# Surrogate-model predictions (not simulated directly)

When ZnSi2PN5 (space group P21) is calculated with ML-HSE06 hybrid DFT, the formation energy is -0.83 eV atom⁻¹.
When a Mg1 Te5 Zn4(1110) slab (space group I-4m2) (from the bulk band edges) is calculated with ML-r²SCAN+rVV10, the ionization energy is 5.50 eV.
We ran ML-r2SCAN meta-GGA on a neutral La vacancy in LaNiAs2 (space group Cmcm) (La-rich) and found that its E_form is 5.05 eV.
When Cs5 Ir6 O1 (space group P-6m2) is calculated with ML-HSE06 hybrid DFT, the estimated energy band gap is 0.00 eV.
When a Nb1 O1 S3 Se1(001) slab (space group Cm) is calculated with ML-r²SCAN+rVV10, the surface energy per unit area is 0.16 J/m^2.
We ran ML-HSE06 + SOC on the junction between In0.1875Al0.125Ga0.6875As0.625P0.375 and In0.125Al0.875As0.125P0.875 on GaAs(001) (remark: this method failed a lab check) and found that its ΔEv (In0.1875Al0.125Ga0.6875As0.625P0.375 relative to In0.125Al0.875As0.125P0.875) is 0.60 eV.
We ran ML-HSE06 + SOC on In0.125Al0.6875Ga0.1875N/In0.125Al0.375Ga0.5N on GaN(0001) (remark: this method failed a lab check) and found that its ΔEv (In0.125Al0.6875Ga0.1875N relative to In0.125Al0.375Ga0.5N) is -0.23 eV.
We ran ML-r²SCAN+rVV10 on C5H6N2S (space group C2/c) and found that its effective mass (holes) is 5.2 mₑ.
We ran ML-HSE06 + SOC on In0.3125Al0.6875P/Ge on GaAs(001) (remark: this method failed a lab check) and found that its ΔEv (In0.3125Al0.6875P relative to Ge) is -1.40 eV.
We ran ML-r²SCAN+rVV10 with HSE06 band edges on a selenium substitutional on arsenic in As1 S3 Y1 (space group Pnma) (in the growth that favours it most) (remark: further charges may be stable) and found that its defect formation energy with EF halfway between the VBM and CBM is 0.94 eV.
When amorphous SiO2/HfO2 with an oxide layer of 75% Na and 25% P is calculated with ML-r2SCAN meta-GGA (remark: a learned potential made the glass; this method failed a lab check; the HfO2 is largely crystalline), the threshold voltage shift ΔVth is -1.279 V.
When Ti2PtIn (space group P4/mmm) is calculated with ML-r2SCAN meta-GGA, the shear modulus G is 64 GPa.
When amorphous Si96La4 oxynitride with 60% N is calculated with ML-r²SCAN+rVV10 (remark: a learned potential made the glass), the formation energy is -1.76 eV atom⁻¹.
When O4 Ta1 V1 (space group P2/c) is calculated with ML-r²SCAN+U and HSE06, the optical dielectric constant is 5.00.
When Cu1 Gd1 O2 (space group P63/mmc) is calculated with ML-r2SCAN meta-GGA, the bulk modulus is 123 GPa.
We ran ML-r²SCAN+rVV10 on Cl1 H1 Mg1 O1 (space group P63mc) and found that its formation energy is -2.03 eV atom⁻¹.
We ran ML-r2SCAN meta-GGA on Al1 F8 Pd2 (space group C2/m) and found that its shear modulus G is 26.7 GPa.
When a Hf2Ni/c-BN (001) Schottky contact is calculated with ML-r²SCAN with HSE06 band edges (remark: this method failed a lab check), the n-type Schottky barrier is 3.29 eV.
We ran ML-r²SCAN+rVV10 on Li (110) bonded to Pd2Si (0001) (remark: this method failed a lab check) and found that its work of separation is 2.33 J/m^2.
When Ag2 Na1 Po2 Rb1 (space group P-3m1) is calculated with ML-HSE06 hybrid DFT, the estimated energy band gap is 0.30 eV.
We ran ML-r²SCAN+rVV10 on Ga1 S1 Se1 (space group Amm2) and found that its effective mass (holes) is 0.95 mₑ.
We ran ML-r²SCAN+rVV10 on Ir (111) bonded to Y2O3 (110) (remark: this method failed a lab check) and found that its work of separation is 1.52 J/m^2.
When the junction between β-AlInxGa1−xO3 (x = 0.25) and β-AlGaO3 on β-Ga2O3(001) is calculated with an ML model of a dielectric-dependent hybrid + SOC (remark: this method failed a lab check), the ΔEv (β-AlIn0.25Ga0.75O3 relative to β-AlGaO3) is -0.03 eV.
When Al1 Cl3 O2 Se1 (space group P-1) is calculated with ML-r²SCAN+rVV10, the formation energy is -1.55 eV atom⁻¹.
We ran ML-r²SCAN+rVV10 on Cu1 Ni1 Np4 S12 (space group P-31m) and found that its bulk modulus is 59 GPa.
When a-Ge0.14Si0.1Te0.69Se0.07 is calculated with ML-r²SCAN+D3 (remark: a learned potential made the glass), the formation energy is 0.03 eV atom⁻¹.
We ran ML-HSE06 + SOC on the junction between ZnxCd1−xSe (x = 0.25) and InxAl1−xAs (x = 0.25) on GaSb(001) (remark: this method failed a lab check) and found that its ΔEv (Zn0.25Cd0.75Se relative to In0.25Al0.75As) is -0.65 eV.
We ran ML-r2SCAN meta-GGA on Cu3 Ni3 Ti2 (space group Pmm2) and found that its bulk modulus is 182 GPa.
When Bi4 La1 Se12 Y3 (space group Pnma) is calculated with ML-r²SCAN and r²SCAN+rVV10, the εs is 32.2.
We ran ML-r2SCAN meta-GGA on a-As0.25Se0.66S0.09 (remark: a learned potential made the glass) and found that its static relative permittivity is 9.6.
We ran ML-r²SCAN with HSE06's shift on a-Nb0.78Ti0.22O2.39 (remark: a learned potential made the glass; this method failed a lab check) and found that its estimated optical gap E_opt from Tauc extrapolation is 4.12 eV.
When As8 Cu1 Pd3 (space group R-3) is calculated with ML-r²SCAN+rVV10, the plasma energy is 3.35 eV.